These calculated values have been blurred a little, so none is exact

compound  symmetry  system  functional  remark  result
ordered Hf₀.₅Zr₀.₅O₂  Pc, #7  defect pair of nitrogen replacing oxygen and yttrium replacing zirconium, ordered alloy  approximate HSE06 hybrid DFT  -  (0/2-) CTL above the VBM 2.07 eV
monoclinic HfO2  P21/c  Ca on Hf's site next to Nb on Hf's site  approximate HSE06 hybrid DFT  -  (-/2-) CTL above the VBM 4.32 eV
Si  -  defect pair of zinc on a lattice site and interstitial fluorine  approximate HSE06 hybrid DFT  -  (0/-) CTL above the VBM 0.86 eV
zinc-blende GaAs  F-43m  C on As's site next to Ga on As's site  approximate HSE06 hybrid DFT  -  (2-/3-) CTL above the VBM 0.81 eV
m-ZrO₂  -  defect pair of germanium replacing zirconium and an oxygen self-interstitial  approximate HSE06 hybrid DFT  -  (2+/+) CTL above the VBM 0.91 eV
molybdenite (MoS₂)  P6₃/mmc, #194  defect pair of phosphorus replacing sulfur and a vacancy on the molybdenum sublattice  approximate HSE06 hybrid DFT  P_S–v_Mo(-1) can rearrange into a lower defect; P_S–v_Mo can rearrange into a lower defect  (-/2-) CTL above the VBM 0.57 eV
h-BN  P6₃/mmc, #194  defect pair of beryllium replacing boron and beryllium replacing boron  approximate HSE06 hybrid DFT  -  (0/-) CTL above the VBM 1.29 eV
alpha-Al₂O₃  -  defect pair of chlorine replacing oxygen and nitrogen replacing oxygen  approximate HSE06 hybrid DFT  the host may rearrange around Cl_O–N_O(-2); at or just beyond a band edge in HSE06  (0/2-) CTL above the VBM 8.31 eV
GaN  -  defect pair of arsenic replacing nitrogen and arsenic replacing nitrogen  approximate HSE06 hybrid DFT  -  (+/0) CTL above the VBM 1.21 eV
InP  -  defect pair of nitrogen replacing phosphorus and a vacancy on the phosphorus sublattice  approximate HSE06 hybrid DFT  -  (3+/+) CTL above the VBM 0.45 eV
beta-Ga₂O₃  C2/m, #12  defect pair of carbon replacing oxygen and a vacancy on the oxygen sublattice  approximate HSE06 hybrid DFT  C_O–v_O(+6) may not be converged; the host may rearrange around C_O–v_O(+4); the host may rearrange around C_O–v_O(+6)  (6+/4+) CTL above the VBM 1.87 eV
GaP  -  defect pair of magnesium replacing gallium and a vacancy on the phosphorus sublattice  approximate HSE06 hybrid DFT  -  (2+/0) CTL above the VBM 0.71 eV
cubic Y₂O₃  Ia3̄, #206  defect pair of germanium replacing yttrium and interstitial hydrogen  approximate HSE06 hybrid DFT  -  (2+/0) CTL above the VBM 3.2 eV
HfSiO₄  I4₁/amd, #141  defect pair of titanium replacing hafnium and yttrium replacing hafnium  approximate HSE06 hybrid DFT  -  (2-/3-) CTL above the VBM 6.73 eV
2H-WSe₂  -  defect pair of rhenium replacing tungsten and a vacancy on the tungsten sublattice  approximate HSE06 hybrid DFT  at or just beyond a band edge in HSE06  (+/0) CTL above the VBM 0.07 eV